Predictions of a model fitted to DFT for real and hypothetical materials.

Within ML-r²SCAN with HSE06 band edges, N incorporated on the O sublattice (NO) in gadolinium oxysulphide (Gd2O2S) (space group P-3m1) (at the chemical potential limit most favorable to the defect) (remark: further charges may be stable) is found to have a formation energy with Fermi level in mid gap of 0.65 eV.
Within ML-r²SCAN+rVV10 with HSE06 band edges, Si incorporated on the Ga sublattice (SiGa) in chalcopyrite GaSb0.5As0.5 (at the chemical potential limit most favorable to the defect) (remark: further charges may be stable) is found to have a formation energy with Fermi level in mid gap of 0.72 eV.
Within an ML model of the study of a defect (r²SCAN, against HSE06's band edges), Li incorporated on the Zn sublattice (LiZn) in CdZnSi2As4 (space group I-4) (remark: further charges may be stable) is found to have a defect's formation energy in mid-gap, under the growth that favours it of -0.04 eV.
Within ML-r²SCAN with HSE06 band edges, Cu incorporated on the Ca sublattice (CuCa) in calcium hafnium sulfide (CaHfS3) (space group Pnma) (at the chemical potential limit most favorable to the defect) (remark: further charges may be stable) is found to have a formation energy with Fermi level in mid gap of 0.91 eV.
Within an ML model of the study of a defect (r²SCAN, against HSE06's band edges), a S interstitial (S_i) in MgHgSi2As4 (space group I-4) (remark: further charges may be stable) is found to have a defect's formation energy in mid-gap, under the growth that favours it of 2.57 eV.
A Tm antisite on the K site in K₂Tm₂TlInSe₆ (space group C2/m) (in the growth regime where the defect forms most readily) was studied in ML-r²SCAN+rVV10 with HSE06 band edges (remark: further charges may be stable), where its formation energy with Fermi level in mid gap equals 1.46 eV.
A Se-site vacancy (VSe) in Mg13Zn3Se10S6 (space group P21) (at the chemical potential limit most favorable to the defect) was studied in ML-r²SCAN with HSE06 band edges (remark: further charges may be stable), where its formation energy with Fermi level in mid gap equals 2.28 eV.
The S self-interstitial (S_i) in ordered CdS0.875Se0.125 (space group F-43m) (at the chemical potential limit most favorable to the defect) was studied in ML-r²SCAN+rVV10 with HSE06 band edges (remark: further charges may be stable), where its formation energy with Fermi level in mid gap equals 1.45 eV.
A N antisite on the Ga site (NGa) in Ba4GaON3 (space group Pbca) (at the chemical potential limit most favorable to the defect) was studied in ML-r²SCAN with HSE06 band edges (remark: further charges may be stable), where its formation energy with Fermi level in mid gap equals 1.77 eV.
Mg incorporated on the In sublattice (MgIn) in ZnIn2SiN4 (space group I-42m) was studied in an ML model of the study of a defect (r²SCAN, against HSE06's band edges) (remark: further charges may be stable), where its defect's formation energy in mid-gap, under the growth that favours it equals 0.94 eV.
Interstitial O in Ba2HgBiP (space group P21/m) was studied in an ML model of the study of a defect (r²SCAN+rVV10, against HSE06's band edges) (remark: further charges may be stable), where its defect's formation energy in mid-gap, under the growth that favours it equals 1.42 eV.
Al vacancy in Al5In3GaAs4P5 (space group Pmn21) (in the growth that favours it most) was studied in ML-r²SCAN with HSE06 band edges (remark: further charges may be stable), where its formation energy with Fermi level in mid gap equals 2.72 eV.
P incorporated on the Fr sublattice (PFr) in Fr2RbYbF6 (space group R32) (at the chemical potential limit most favorable to the defect) was studied in ML-r²SCAN with HSE06 band edges (remark: further charges may be stable), where its formation energy with Fermi level in mid gap equals 2.49 eV.
Cl incorporated on the O sublattice (ClO) in zinc gallium oxide (ZnGa2O4) (space group Fd-3m) (at the chemical potential limit most favorable to the defect) was studied in ML-r²SCAN with HSE06 band edges (remark: further charges may be stable), where its formation energy with Fermi level in mid gap equals 0.75 eV.
Within ML-r²SCAN with HSE06 band edges, N incorporated on the As sublattice (NAs) in zinc monoarsenide (ZnAs) (space group Pbca) (at the chemical potential limit most favorable to the defect) (remark: further charges may be stable) is found to have a formation energy with Fermi level in mid gap of 2.44 eV.
Within ML-r²SCAN with HSE06 band edges, an I interstitial (I_i) in discandium trisulfide (Sc2S3) (space group Fddd) (at the chemical potential limit most favorable to the defect) (remark: further charges may be stable) is found to have a formation energy with Fermi level in mid gap of 3.35 eV.
Within ML-r²SCAN with HSE06 band edges, a Sc antisite on the In site (ScIn) in InScP2 (space group P-4m2) (at the chemical potential limit most favorable to the defect) (remark: further charges may be stable) is found to have a formation energy with Fermi level in mid gap of 0.82 eV.
B incorporated on the Si sublattice (BSi) in pyrope (Mg3Al2Si3O12) (at the chemical potential limit most favorable to the defect) was studied in ML-r²SCAN with HSE06 band edges (remark: further charges may be stable), where its formation energy with Fermi level in mid gap equals 0.77 eV.
Within ML-r²SCAN+rVV10 with HSE06 band edges, Co on Ag's site in AgIn3P2Se2 (space group P-4m2) (in the growth that favours it most) (remark: further charges may be stable) is found to have a formation energy with Fermi level in mid gap of 0.67 eV.
Within ML-r²SCAN with HSE06 band edges, Y on Ca's site in Ca3SeO6 (space group R-3) (in the growth that favours it most) (remark: further charges may be stable) is found to have a formation energy with Fermi level in mid gap of 0.21 eV.
Within ML-r²SCAN with HSE06 band edges, Mg incorporated on the Y sublattice (MgY) in Y3Cu3Sb4 (space group I-43d) (at the chemical potential limit most favorable to the defect) (remark: further charges may be stable) is found to have a formation energy with Fermi level in mid gap of 0.66 eV.
Cr on Si's site in Zn2SiO4 (space group I-42d) (in the growth that favours it most) was studied in ML-r²SCAN with HSE06 band edges (remark: further charges may be stable), where its formation energy with Fermi level in mid gap equals 0.92 eV.
A H interstitial (H_i) in P2TeS6 (space group R3) (at the chemical potential limit most favorable to the defect) was studied in ML-r²SCAN+rVV10 with HSE06 band edges (remark: further charges may be stable), where its formation energy with Fermi level in mid gap equals 1.01 eV.
Ga incorporated on the Bi sublattice (GaBi) in Bi4O4Se3 (space group Amm2) was studied in an ML model of the study of a defect (r²SCAN, against HSE06's band edges) (remark: further charges may be stable), where its defect's formation energy in mid-gap, under the growth that favours it equals 1.66 eV.